* triclinic Li₅MnF₈ [P1̄, #2]: ML-r2SCAN shifted to the HSE06 gap real part of the complex refractive index at 589 nm 1.43
* CsRb2Ca6Cl15 [I4/mmm]: ML-r2SCAN+U+rVV10 shifted to the HSE06 gap real part of the complex refractive index at 589 nm 1.66
* triclinic HgRu(AsO₄)₂ [P1, #1]: ML-r2SCAN shifted to the HSE06 gap real part of the complex refractive index at 589 nm 2.31
* triclinic SrTi₄CuO₇ [P1, #1]: ML-r2SCAN+U shifted to the HSE06 gap real part of the complex refractive index at 589 nm 2.74
* triclinic Mg₃Te₂I₂ [P1̄, #2]: ML-r2SCAN+rVV10 shifted to the HSE06 gap real part of the complex refractive index at 589 nm 2.38
* triclinic C₃H₄CeO₅ [P1, #1]: ML-r2SCAN+U+rVV10 shifted to the HSE06 gap real part of the complex refractive index at 589 nm 1.81
* hexagonal Rb₃In₂Br₉ [P6₃/mmc, #194]: ML-r2SCAN+U+rVV10 shifted to the HSE06 gap real part of the complex refractive index at 589 nm 1.90
* K2Gd3YCl8 [P-1]: ML-r2SCAN shifted to the HSE06 gap real part of the complex refractive index at 589 nm 2.03
* rhombohedral InSi₄As₅ [R3m, #160]: ML-r2SCAN+rVV10 shifted to the HSE06 gap real part of the complex refractive index at 589 nm 3.74
* triclinic C₁₃H₁₁BrN₂OPt [P1̄, #2]: ML-r2SCAN+rVV10 shifted to the HSE06 gap real part of the complex refractive index at 589 nm 2.10
* CdV2O6 [C2/c]: ML-r2SCAN shifted to the HSE06 gap real part of the complex refractive index at 589 nm 2.09
* rhombohedral Sm₃ScO₆ [R3̄, #148]: ML-r2SCAN shifted to the HSE06 gap real part of the complex refractive index at 589 nm 1.97
* monoclinic Sr₂FeTeO₆ [P2₁/c, #14]: ML-r2SCAN+U shifted to the HSE06 gap real part of the complex refractive index at 589 nm 2.03
* monoclinic CsGd(CO₃)₂ [C2/c, #15]: ML-r2SCAN shifted to the HSE06 gap real part of the complex refractive index at 589 nm 1.65
* monoclinic SrIrRuO₆ [P2₁, #4]: ML-r2SCAN+U shifted to the HSE06 gap real part of the complex refractive index at 589 nm 3.45
* C5H4ClMoO2 [P21/c]: ML-r2SCAN+rVV10 shifted to the HSE06 gap real part of the complex refractive index at 589 nm 2.11
* rhombohedral Sc₇Cl₁₂ [R3, #146]: ML-r2SCAN shifted to the HSE06 gap real part of the complex refractive index at 589 nm 2.56
* BaFH [Pnma]: ML-r2SCAN+rVV10 shifted to the HSE06 gap real part of the complex refractive index at 589 nm 1.75
* cubic Ca₃AlAs₃ [P2₁3, #198]: ML-r2SCAN+rVV10 shifted to the HSE06 gap real part of the complex refractive index at 589 nm 3.52
* triclinic C₁₁H₁₅IO [P1̄, #2]: ML-r2SCAN+rVV10 shifted to the HSE06 gap real part of the complex refractive index at 589 nm 1.78
* rhombohedral Li₃VO₃S [R3c, #161]: ML-r2SCAN shifted to the HSE06 gap real part of the complex refractive index at 589 nm 1.99
* monoclinic Sr₂CaO₃ [C2/m, #12]: ML-r2SCAN shifted to the HSE06 gap real part of the complex refractive index at 589 nm 1.86
* monoclinic RbV(BO₃)₂ [C2/c, #15]: ML-r2SCAN shifted to the HSE06 gap real part of the complex refractive index at 589 nm 1.88
* C10H10N4O2S2 [P-1]: ML-r2SCAN+rVV10 shifted to the HSE06 gap real part of the complex refractive index at 589 nm 1.90